Machine-learning estimates, not calculations

ML-predicted r²SCAN+rVV10 run on Y3Ge5(010) [Fdd2] grown on TbAs(100) [Fm-3m] finished: work of separation = 1.16 J/m²
ML-predicted r²SCAN+rVV10 run on Pt2B(0001) [P6_3/mmc] grown on GeF2(101) [P2_12_12_1] (remark: this method failed a lab check: work of separation) finished: work of separation = 1.22 J/m²